Surrogate-model predictions

ML-predicted r²SCAN+rVV10 gives the monoclinic TaAs2 (20-1)/tetragonal TaP (001) interface a work of interfacial separation of 4.1 J/m². ML-predicted r²SCAN+rVV10 gives the cubic Al (100)/tetragonal MgSiAs2 (110) interface (remark: this method failed a lab check: work of separation) a work of interfacial separation of 1.08 J/m². ML-predicted r²SCAN+rVV10 predicts that the hexagonal FeSn (10-10)/orthorhombic MgGeN2 (100) interface (remark: this method failed a lab check: work of separation) has a work of interfacial separation of 1.61 J/m². ML-predicted r²SCAN+rVV10 gives Pm-3n Mo3Ge(100) on Fm-3m Pd(111) a work of interfacial separation of 4.27 J/m². ML-predicted r²SCAN+rVV10 predicts that the orthorhombic MoGe2 (001)/cubic RuSi (100) interface (remark: this method failed a lab check: work of separation) has a work of interfacial separation of 3.58 J/m². ML-predicted r²SCAN+rVV10 predicts that the cubic NiAl (110)/tetragonal TaO2 (100) interface has a work of interfacial separation of 1.3 J/m². ML-predicted r²SCAN+rVV10 gives the tetragonal MoSi2 (001)/orthorhombic BiF3 (010) interface (remark: this method failed a lab check: work of separation) a work of interfacial separation of 1.24 J/m². ML-predicted r²SCAN+rVV10 gives P21/m ZrTe3(001) on Fd-3m HfMo2(100) a work of interfacial separation of 2.71 J/m². ML-predicted r²SCAN+rVV10 predicts that Fm-3m NaCl(100) on Pnma BiCuS2(001) has a work of interfacial separation of 0.24 J/m². ML-predicted r²SCAN+rVV10 gives the tetragonal CoGa3 (001)/orthorhombic PbCl2 (100) interface (remark: this method failed a lab check: work of separation) a work of interfacial separation of 0.85 J/m². ML-predicted r²SCAN+rVV10 gives the monoclinic Hf2Te (001)/orthorhombic InSbS3 (001) interface (remark: this method failed a lab check: work of separation) a work of interfacial separation of 0.68 J/m². ML-predicted r²SCAN+rVV10 gives the hexagonal Ru (10-10)/rhombohedral SrUO4 (01-12) interface (remark: this method failed a lab check: work of separation) a work of interfacial separation of 1.77 J/m². ML-predicted r²SCAN+rVV10 predicts that the rhombohedral LaCuO2 (01-12)/cubic ZnGa2O4 (100) interface has a work of interfacial separation of 1.63 J/m². ML-predicted r²SCAN+rVV10 predicts that the orthorhombic Ag3Sn (100)/cubic Ge (111) interface (remark: this method failed a lab check: work of separation) has a work of interfacial separation of 1.63 J/m². ML-predicted r²SCAN+rVV10 predicts that the trigonal IrGe4 (0001)/orthorhombic Ag3Sn (100) interface has a work of interfacial separation of 1.86 J/m². ML-predicted r²SCAN+rVV10 predicts that I4/mmm La2BiO2(101) on Cc Cu2SnS3(010) (remark: this method failed a lab check: work of separation) has a work of interfacial separation of 1.52 J/m².